However they are worded, all statements below give machine-learned estimates of the named method's results, not calculations or measurements. Some random noise has been added.

The value we adopt for the ML-HSE06 attachment energy (one extra neutral interstitial joining a neutral cluster, positive if bound) of the defect in α-germanium made by adding the Ni_i defect to a vacancy whose nearest neighbours include two B is about 3.16 eV.
Checked the ML-HSE06 capture energy (drop in energy on adding one neutral interstitial to the neutral cluster) for a dopant-vacancy complex of composition P4V in diamond-cubic germanium after capturing a single H interstitial and got about 1.6 eV.
If ML-HSE06 is used for the defect in α-Ge made by adding a single O interstitial to a monovacancy with three Te substituted in its first shell, the resulting neutral-interstitial binding energy is 1.13 eV.
The table lists the ML-HSE06 binding energy (positive if they attract) (between neutral defects) for P on Si's site next to W on Ge's site in zinc-blende SiGe (F-43m, an ordered alloy) as 1.9 eV.
With the ML-HSE06 functional, the binding energy (positive if they attract) (between neutral defects) for N on Ge's site next to S on Si's site in zinc-blende SiGe (F-43m, an ordered alloy) works out to 3.0 eV.
Density functional theory with ML-HSE06 puts the binding energy (positive if they attract) (between neutral defects) for Ag substituting for Si neighboring Sr substituting for Si in zinc-blende SiGe (F-43m, atomically ordered alloy) at 0.9 eV.
The ML-HSE06 prediction for the pair binding energy for neutral defects (positive means attraction) of a chlorine interstitial defect complexed with a chlorine interstitial defect in diamond-cubic Ge is -0.14 eV.
Estimated pairing energy (neutral pair from neutral constituents, energy cost of separating the pair) for Ag on Ge's site next to W on Si's site in zinc-blende SiGe (F-43m, an ordered alloy) (ML-HSE06): 1.1 eV.
The ML-HSE06 data give the binding energy Eb for neutral defects (positive = bound) for a complex of substitutional vanadium and substitutional Li in diamond-cubic germanium as about 1.8 eV.
Here the binding energy (positive if they attract) (between neutral defects) for the Co-Cl pair (Co_Si–Cl_Si) in Si-I is given by ML-HSE06 as 1.94 eV.
With exchange and correlation described by ML-HSE06, the binding energy (positive if they attract) (between neutral defects) for a vacancy of Ge next to interstitial Na in zinc-blende SiGe (F-43m, an ordered alloy) is about 1.4 eV.
This section concerns a fluorine–molybdenum defect pair (F$_{Ge}$–Mo$_{i}$) in α-Ge, whose binding energy (neutral defects, isolated defects minus complex) in ML-HSE06 is 2.61 eV.
The ML-HSE06 data give the pairing energy (neutral defects, positive means attraction) for the Mg-Nb pair (Mg_Ge–Nb_i) in zinc blende SiGe (ordered alloy structure) as 2.2 eV.
The ML-HSE06 value of the binding energy (positive if they attract) (between neutral defects) for a complex of a Sn substitutional on Si and Ta in an interstitial position in zincblende SiGe (F-43m, #216, an ordered alloy) is about 0.1 eV.
In the ML-HSE06 description of a pair made of a substitutional Ca impurity and a substitutional P impurity in diamond cubic silicon, the E_b for neutral pair from neutral constituents (> 0 is attractive) is 2.3 eV.
Property: total binding energy; system: the dopant-decorated vacancy MgBiV in diamond cubic Si (Fd3̄m) (remark: all defects neutral); ML-HSE06 value: 4.8 eV.
Evaluating the pairing energy for neutral pair from neutral constituents (positive if bound) for Br on Ge's site next to interstitial Sc in zinc-blende SiGe (F-43m, an ordered alloy) with ML-HSE06 gives 2.2 eV.
